compound; space group; method; remark; result
Pd3Sn (110)/TaN (11-20) (P-6m2) interface; -; ML-r2SCAN+rVV10; this method failed a lab check; work of separation per unit area 3.85 J/m^2
ZrTi7Zn24Co28N4; I4/mmm; ML-r2SCAN; -; resistivity ρ at 300 K 45.5 μΩ-cm